Machine-learning estimates, not calculations

crystal, functional, remark, result
YGa₂(10-11) grown on Sr₃V₂O₈(01-12), ML-estimated r2SCAN+rVV10, this method failed a lab check: work of separation, work of separation per unit area 1.04 J/m²
MgTi₂O₅(110) grown on Ca₄As₂O(001), ML-estimated r2SCAN+rVV10, -, work of separation per unit area 0.93 J/m²
Cu₆Sn₅(001) grown on VRh₃(100), ML-estimated r2SCAN+rVV10, -, work of separation per unit area 3.65 J/m²
Fm-3m Au(110) on Fd-3m LiGa(110), ML-estimated r2SCAN+rVV10, -, work of separation per unit area 2.28 J/m²
P213 CoSi(110) on P63mc AlN(10-10), ML-estimated r2SCAN+rVV10, this method failed a lab check: work of separation, work of separation per unit area 1.82 J/m²
P63/mmc Ta2AlC(0001) on P6/mmm MgB2(0001), ML-estimated r2SCAN+rVV10, -, work of separation per unit area 8.21 J/m²
CoPt(001) grown on DyH₂(110), ML-estimated r2SCAN+rVV10, -, work of separation per unit area 2.75 J/m²
Be(0001)/HfSiO₄(100), ML-estimated r2SCAN+rVV10, this method failed a lab check: a work of adhesion's change between two substrates, interface separation energy 0.73 J/m²
Pm-3m PaIr3(100) on P213 PtAl(110), ML-estimated r2SCAN+rVV10, -, work of separation per unit area 3.98 J/m²
SrTl(100) grown on Y₃Ge₅(001), ML-estimated r2SCAN+rVV10, -, work of separation per unit area 1.55 J/m²
Cmcm TiSi2(001) on I4/mcm TlInTe2(110), ML-estimated r2SCAN+rVV10, this method failed a lab check: work of separation, work of separation per unit area 0.98 J/m²
Im-3m Li(100) on Cmcm ScSi(111), ML-estimated r2SCAN+rVV10, -, work of separation per unit area 1.39 J/m²
P6222 TaGe2(10-11) on Pnma ZrPtGe(101), ML-estimated r2SCAN+rVV10, -, work of separation per unit area 2.8 J/m²
Zr(0001)/B-terminated ReB₂(0001), ML-estimated r2SCAN+rVV10, "this method has passed no lab check, and failed one on pairs that react", interface separation energy 4.89 J/m²
Cu₃Ge(001) grown on Ga₂Se₃(010), ML-estimated r2SCAN+rVV10, this method failed a lab check: work of separation, work of separation per unit area 0.93 J/m²
Co₂FeAl(110) grown on Rh(100), ML-estimated r2SCAN+rVV10, -, work of separation per unit area 4.89 J/m²
R-3c Zr3O(11-23) on I41/amd YSi2(103), ML-estimated r2SCAN+rVV10, -, work of separation per unit area 3.06 J/m²
Co₂Al₉(001) grown on IrO₂(110), ML-estimated r2SCAN+rVV10, -, work of separation per unit area 4 J/m²
SrCl₂(111) grown on trigonal GeO₂(10-11), ML-estimated r2SCAN+rVV10, -, work of separation per unit area 0.75 J/m²
Pm-3m MgAu(111) on Pnma Sb2S3(100), ML-estimated r2SCAN+rVV10, this method failed a lab check: work of separation, work of separation per unit area 1.21 J/m²
MgB₂(10-10) grown on MgO(100), ML-estimated r2SCAN+rVV10, this method failed a lab check: work of separation, work of separation per unit area 2.11 J/m²
Im-3m W(100) on P63/mmc Be(10-11), ML-estimated r2SCAN+rVV10, -, work of separation per unit area 4.45 J/m²
Ti₂AlN(0001) grown on MgSiAs₂(100), ML-estimated r2SCAN+rVV10, this method failed a lab check: work of separation, work of separation per unit area 3.29 J/m²
WC(10-10) grown on CaH₂(001), ML-estimated r2SCAN+rVV10, this method failed a lab check: work of separation, work of separation per unit area 1.54 J/m²